These calculated values have been blurred a little, so none is exact.

At the approximate r²SCAN+rVV10 with HSE06 band edges level, the CBO (GaSe − SnSe2) for GaSe on SnSe2 is 1.66 eV.
The approximate HSE06 (+1/0) defect level below the bottom of the conduction band for a Mg_Ga-Mg_Ga pair in monoclinic Ga2O3 is 3.44 eV.
Going by approximate r²SCAN, the solute segregation energy ΔE_seg referenced to a bulk-like site in Ge for Cl_i at the Ge/Si(111) heterointerface (1.95×10¹⁴ cm⁻²) (remark: another sort of site lies lower) should be -0.04 eV.
Question: For Ca migration by the interstitial mechanism in HfO2 (Pca21, polar orthorhombic, charge +2) (remark: r2SCAN's barrier changed by +0.47 eV from the smaller supercell to the larger, so it may not be converged in the cell's size), what is the migration energy (Em) parallel to [0 0 1] in approximate HSE06? Answer: about 2.05 eV.
With exchange and correlation described by approximate r²SCAN+rVV10 with HSE06 band edges, the VBO (Bi2In4S9 − Bi2Te3) for P21/m Bi2In4S9(001) on R-3m Bi2Te3(0001) is about -0.69 eV.
The approximate r²SCAN+rVV10 with HSE06 band edges functional places the CBO (YOI − WS2) for the 2D heterostructure YOI/WS2 at about 1.57 eV.
The complex binding energy (neutral defects, > 0 is attractive) for F on O's site next to N on O's site in alpha-SnO (P4/nmm), according to approximate HSE06, is 1.3 eV.
Approximate r²SCAN puts the complex binding energy (Al_Ga⁰ + Li_i⁺¹ -> (Al_Ga-Li_i)⁺¹, > 0 is attractive) for Al on Ga's site next to interstitial Li in beta-Ga2O3 (C2/m) at about 0.11 eV.
The shift of the VBO and CBO (In0.5Al0.5P − In0.5Ga0.5P) obtained with approximate HSE06 for bismuth substituted for phosphorus at the interface of In0.5Al0.5P grown on In0.5Ga0.5P(001) (1.55×10¹⁴ cm⁻²) is 0.01 eV.
